{"compound": "C-type Lu2O3", "system": "zirconium at the lutetium position", "method": "ML-r2SCAN with HSE06 band edges", "remark": "further charges may be stable", "transition level above valence band (0/-1) [eV]": 5.24}
{"compound": "Be-doped Ni at 750 K", "method": "ML-r2SCAN meta-GGA", "free energy of segregation to grain boundaries [eV]": -0.38}